Estimated by a model fitted to DFT

the trigonal Co2AlSi2(01-11)/α-Ga(001) interface was studied in ML-estimated r2SCAN+rVV10, where its interfacial work of separation equals 1.86 J/m^2.
Within ML-estimated r2SCAN+rVV10, the cubic YPo(100)/chalcopyrite AgGaTe2(110) interface (remark: this method failed a lab check: work of separation) is found to have an interfacial work of separation of 0.85 J/m^2.
Within ML-estimated r2SCAN+rVV10, the L21 Co2FeAl(111)/fcc Ag(111) interface is found to have an interfacial work of separation of 2.63 J/m^2.
I-42d CuInSe2(110) on I-43m Li3NbO4(110) was studied in ML-estimated r2SCAN+rVV10, where its interfacial work of separation equals 0.63 J/m^2.
Within ML-estimated r2SCAN+rVV10, C2/m NbSb2(10-1) on Pm-3n Mo3Ga(111) is found to have an interfacial work of separation of 2.52 J/m^2.
Within ML-estimated r2SCAN+rVV10, Fm-3m HfN(100) on Fm-3m TbN(100) (remark: this method failed a lab check: work of separation) is found to have an interfacial work of separation of 2 J/m^2.
the hexagonal Sc5Ge3(0001)/rhombohedral RbTmO2(0001) interface was studied in ML-estimated r2SCAN+rVV10 (remark: this method failed a lab check: work of separation), where its interfacial work of separation equals 0.43 J/m^2.
Within ML-estimated r2SCAN+rVV10, Pm-3m TmAu(100) on Fd-3m NdPt2(110) is found to have an interfacial work of separation of 3.55 J/m^2.
the trigonal NiTe2(0001)/trigonal Ho2O2Se(01-11) interface was studied in ML-estimated r2SCAN+rVV10 (remark: this method failed a lab check: work of separation), where its interfacial work of separation equals 0.4 J/m^2.
the hexagonal Pd2Si(0001)/hexagonal Nb2AlC(0001) interface was studied in ML-estimated r2SCAN+rVV10, where its interfacial work of separation equals 4.68 J/m^2.
the rhombohedral CaPdF6(01-12)/rhombohedral CaPtF6(01-12) interface was studied in ML-estimated r2SCAN+rVV10, where its interfacial work of separation equals 0.88 J/m^2.
the rhombohedral Al2O3(11-23)/orthorhombic SrCaSi(001) interface was studied in ML-estimated r2SCAN+rVV10, where its interfacial work of separation equals 1.76 J/m^2.
Within ML-estimated r2SCAN+rVV10, the hexagonal Ti(10-10)/tetragonal CuMnAs(100) interface is found to have an interfacial work of separation of 3.51 J/m^2.
the trigonal Ta2C(01-11)/L-Mg2NF(001) interface was studied in ML-estimated r2SCAN+rVV10 (remark: this method failed a lab check: work of separation), where its interfacial work of separation equals 1.63 J/m^2.
Within ML-estimated r2SCAN+rVV10, Im-3m Fe(100) on P63/mmc Al5C3N(0001) (remark: this method failed a lab check: work of separation) is found to have an interfacial work of separation of 2.65 J/m^2.
Within ML-estimated r2SCAN+rVV10, P63/mmc PtSn(10-10) on P63mc CdSe(11-20) (remark: this method failed a lab check: work of separation) is found to have an interfacial work of separation of 0.66 J/m^2.